Rough figures, taken from calculations and perturbed at random.

For the Ge$_\text{La}$–Va$_\text{La}$ complex in hexagonal La$_2$O$_3$ (P$\bar{3}$m1) (remark: Ge_La–v_La can rearrange into a lower defect), the metastable (1−/2−) CTL above the VBM at the approximate HSE06 level of theory is about 0.7 eV.
Approximate HSE06 predicts the partitioning energy (bulk Ge minus bulk Si$_{0.25}$Ge$_{0.75}$) for substitutional Te on Ge or Si sites at the Ge/Si$_{0.25}$Ge$_{0.75}$(001) interface (1.59×10¹⁴ atoms/cm²) (remark: the alloy is an ordered stand-in) to be 0.00 eV.
Checked the approximate PBE0 (1+/0) CTL above the VBM for the N$_\text{O}$–Va$_\text{O}$ complex in hexagonal GeO$_2$ (remark: N_O–v_O(+1) has rearranged away from the named sites; N_O–v_O(0) has rearranged away from the named sites) and got 3.99 eV.
We report the approximate r²SCAN segregation energy relative to bulk silicon for the Si$_{0.75}$Ge$_{0.25}$/Si(110) heterostructure with an interfacial Ge or Si atom replaced by Se (0.6×10¹⁴ atoms/cm²) (remark: the alloy is an ordered stand-in) as about -0.04 eV.
In the approximate r²SCAN description of aluminum substituted for germanium or silicon at the interface of Ge grown on Si(110) (0.8×10¹⁴ atoms/cm²), the segregation energy relative to bulk germanium is 0.1 eV.
Note on the Si$_\text{As}$–Va$_\text{As}$ complex in cubic BAs (F$\bar{4}$3m) (remark: Si_As–v_As(-1) can rearrange into a lower defect; Si_As–v_As(-2) can rearrange into a lower defect): (1−/2−) CTL above the VBM with approximate r²SCAN is about 1.24 eV.
The approximate HSE06 with spin–orbit coupling value of the barrier height for electrons going from InP to In$_{0.6875}$Al$_{0.3125}$As for the junction between InP and In$_x$Al$_{1-x}$As (x = 0.6875), strained to InP (110) is about 0.0 eV.
Density functional theory with approximate r²SCAN with HSE06 band edges puts the hole barrier height for an ErSi contact on AlSb (110) (remark: this method failed a lab check: a barrier's change between two contacts on one III–V crystal; this method failed a lab check: a barrier's change between two nitrides or other such compounds on Si or Ge; 4f levels left out) at about 1.5 eV.
In the approximate HSE06 with spin–orbit coupling description of S for Si in plane 1 (site 1, with 2 Ge and 2 Si as neighbours) at a contact of amorphous Ti0.50(Si,Ge)0.50 on Si0.5Ge0.5, sample 11, the shift in the Schottky barrier for electrons is about -0.04 eV.
According to approximate HSE06, the 3D migration barrier for Va$_\text{Ge}$-mediated P$_\text{Ge}$ diffusion in diamond-cubic Ge (-2 charge state, unpaired electrons: 1) (remark: At the lowest form or the saddle a carrier is only weakly bound, and spreads over much of the supercell) equals 0.28 eV.
Density functional theory with approximate r²SCAN (Ansatz, on VASP's structure) puts the segregation energy relative to the bulk for Sn substituting for Si in plane 2 (site 1, 4 Si neighbors) at the a-Mo$_{0.33}$Si$_{0.67}$/Si interface, sample 2 at about 0.06 eV.
The table lists the approximate r²SCAN upper limit of the migration energy within the (2 0 1) plane for F migration by the vacancy mechanism in Ga2O3 (C2/m, β-phase, on O's site, paired with a vacancy of O, charge +1) as about 4.11 eV.
Note on 1L-PtSTe/1L-MoTeS (remark: this method failed a lab check: barrier for holes): barrier height for holes going from MoTeS to PtSTe with approximate r²SCAN+rVV10 with HSE06 band edges is -1.79 eV.
Approximate r²SCAN predicts the segregation energy relative to bulk silicon for the Si$_{0.5}$Ge$_{0.5}$/Si(001) interface containing O interstitials (0.84×10¹⁴ atoms/cm²) (remark: the alloy is an ordered stand-in) to be -0.09 eV.
